Learned estimates of DFT results for possibly hypothetical materials

With ML-r2SCAN+rVV10 with HSE06 band edges, we obtain for hexagonal SrPd5(10-10)/triclinic In4Sn3O12(001) (remark: this method failed a lab check) an n-type SBH of -0.40 eV.
Calculations on the (010) surface of Zr2InB2 (space group Cmmm) with ML-r2SCAN+rVV10 yield a work function Φ of 4.25 eV.
With ML-r²SCAN, we obtain for Cu16Ga15SbTe16S16 (space group No. 1) a compression modulus of 64 GPa.
Calculations on the (001) surface of Be4SiN4 (space group No. 51) with ML-r²SCAN yield a VBM depth below vacuum of 5.04 eV.
Calculations on the (100) surface of CsLaP2S6 (space group No. 14) with ML-r²SCAN yield an E_surf of 0.16 J/m^2.
With ML-r2SCAN with HSE06 band edges, we obtain for Zr3Si2 on CdS(000-1) (remark: this method failed a lab check) an n-type SBH of 0.34 eV.
With ML-HSE, we obtain for BaZr5S8 (space group No. 12) a predicted electronic band gap of 0.00 eV.
With ML-r²SCAN, we obtain for a Va(In) (q = 0) center in La2Sm3In3Ga12Pt3 (space group No. 1) (In-rich) a ΔEf of 1.05 eV.
With ML-r2SCAN on a learned potential's paths, we obtain for vacancy-mediated strontium self-diffusion in Sr3SbO6 (space group No. 148) (ion charge: 2, path: the easiest) an activation barrier for hopping of 1.18 eV.
With ML-r2SCAN+rVV10, we obtain for Na2ZrTeO6 (space group No. 148) a G of 92 GPa.
With ML-r2SCAN+rVV10 with HSE06 band edges, we obtain for face-centered cubic Pt(111)/orthorhombic Ag2SeO4(111) (remark: this method failed a lab check) an n-type SBH of 0.65 eV.
With ML-r2SCAN+rVV10, we obtain for amorphous In80Cu12Sn8 oxide (remark: a learned potential made the glass) a formation energy E_f of -1.73 eV atom⁻¹.
Calculations on rhombohedral RbPrSe2(10-14) covered by rhombohedral NaBiO3(0001) with ML-r2SCAN+rVV10 (remark: this method failed a lab check) yield a W_sep of 0.65 J/m^2.
With ML-r²SCAN, we obtain for the (21-31) surface of Se3MoO6 (space group No. 162) an E_surf of 0.17 J/m^2.
With ML-r²SCAN, we obtain for HgCdSi2As4 (space group No. 82) a r2SCAN-calculated ε_inf of 13.6.
Calculations on the (0001) surface of Li2AgBi4Rh5F30 (space group No. 147) with ML-r²SCAN yield a VBM depth below vacuum of 6.32 eV.